Machine-learning estimates, not calculations

crystal  method  remark  work of separation [J/m²]
cubic ZnS(111)A on trigonal BaMg₂As₂(0001)  ML-estimated r2SCAN+rVV10  -  0.74
orthorhombic Ni₂Si(001) on cubic TiIr₃(111)  ML-estimated r2SCAN+rVV10  -  4.61
cubic ZnSe(100) on cubic AlP(110)  ML-estimated r2SCAN+rVV10  -  1.01
Sn(100)/CaF₂(110) interface  ML-estimated r2SCAN+rVV10  this method failed a lab check: a work of adhesion's change between two substrates  0.35
orthorhombic Ag₂BaSnS₄(010) on orthorhombic La₃TaO₇(110)  ML-estimated r2SCAN+rVV10  -  0.94
I-4 Ti3Ge(101) on I41md TaP(101)  ML-estimated r2SCAN+rVV10  -  3.83
cubic La(111) on hexagonal TaSi₂(101̄0)  ML-estimated r2SCAN+rVV10  -  3.09
cubic TiC(100) on cubic Li(110)  ML-estimated r2SCAN+rVV10  -  1.81
I4/m Ga2Te5(101) on R-3c NaNO3(10-14)  ML-estimated r2SCAN+rVV10  -  0.21
trigonal Si₃N₄(101̄0) on orthorhombic SrTa₂O₆(100)  ML-estimated r2SCAN+rVV10  -  2.59
rhombohedral Ba₃Nb₂O₈(011̄2) on orthorhombic Ag₂SO₄(011)  ML-estimated r2SCAN+rVV10  -  1.04
cubic MgAg(111) on cubic NbC(100)  ML-estimated r2SCAN+rVV10  -  1.67
rhombohedral Ni₃Se₂(011̄2) on cubic YSb(100)  ML-estimated r2SCAN+rVV10  -  0.58
hexagonal MnSb(101̄0) on tetragonal Pd₄Se(100)  ML-estimated r2SCAN+rVV10  -  2.71
Cu(001)/Sr₂TiO₄(001) interface  ML-estimated r2SCAN+rVV10  this method failed a lab check: a work of adhesion's change between two substrates  1.07
P4/mmm FePt(001) on I-42d MgGeP2(110)  ML-estimated r2SCAN+rVV10  this method failed a lab check: work of separation  3.15
cubic HoTl(111) on cubic HfRu(111)  ML-estimated r2SCAN+rVV10  -  3.49
Pm-3m CuAu3(100) on Cmcm TiSi2(010)  ML-estimated r2SCAN+rVV10  -  3.12
orthorhombic TaIrTe₄(001) on cubic Yb(111)  ML-estimated r2SCAN+rVV10  -  1.57
tetragonal NiSi₃P₄(102) on cubic LiCl(100)  ML-estimated r2SCAN+rVV10  -  0.21
cubic YbHg(110) on cubic GeTe(110)  ML-estimated r2SCAN+rVV10  this method failed a lab check: work of separation  1.44
tetragonal Mo₂N(001) on orthorhombic CaBr₂(100)  ML-estimated r2SCAN+rVV10  this method failed a lab check: work of separation  0.61
tetragonal AlInP₂(100) [zincblende (110)] on cubic Rb₂TeCl₆(110)  ML-estimated r2SCAN+rVV10  -  0.82
Fm-3m Ag(111) on P-3m1 Ba3MgNb2O9(0001)  ML-estimated r2SCAN+rVV10  this method failed a lab check: work of separation  0.9
hexagonal NbGe₂(101̄0) on cubic VH₂(111)  ML-estimated r2SCAN+rVV10  -  2.13
tetragonal CoGa₃(100) on cubic TiC(100)  ML-estimated r2SCAN+rVV10  -  2.37
Rh(111)/YSi(111) interface  ML-estimated r2SCAN+rVV10  this method has passed no lab check, and failed one on pairs that react  3.92
trigonal Ta₂C(101̄0) on orthorhombic CaNb₂O₆(100)  ML-estimated r2SCAN+rVV10  this method failed a lab check: work of separation  1.98
tetragonal MoO₂(101) on rhombohedral As(0001)  ML-estimated r2SCAN+rVV10  -  0.74
orthorhombic Y₃Ge₅(010) on orthorhombic TiSi(001)  ML-estimated r2SCAN+rVV10  -  1.72
tetragonal CoSn₂(110) on tetragonal IrO₂(101)  ML-estimated r2SCAN+rVV10  -  2.36
cubic MgAu(100) on cubic SiGe(110)  ML-estimated r2SCAN+rVV10  this method failed a lab check: work of separation  2.03